# Values estimated by a neural network for possibly hypothetical materials

NiV2O6 [Cm, monoclinic] by ML-r2SCAN+U => estimated electronic band gap Eg with SOC included 2.16 eV
LaY3Mg2Si4 [P4/mbm, tetragonal] by ML-r2SCAN => C11 140 GPa
YAuSn [F-43m], at 300 K by ML-r2SCAN => lattice thermal diffusivity 3.71 mm²/s
Y3Rh7Ge4 [C2/m, monoclinic] by ML-r2SCAN => crystal density 9.04 g cm⁻³
Mg2Pa2TiSb2O14 [C2, monoclinic] by ML-r2SCAN shifted to the HSE06 gap => refractive index at a wavelength of 589 nm 2.07
CoCr3RhO12 [P-1, triclinic], at 300 K by ML-r2SCAN+U+rVV10 => percentage share of four-phonon interactions in the scattering of heat-conducting phonons 23.7
Ca3ErMg4 [P4/mmm, tetragonal] by ML-r2SCAN => C44 32.5 GPa
Ca3Si7Ir2Pt4 [C2/m, monoclinic] by ML-r2SCAN => CIELAB lightness L* 74.6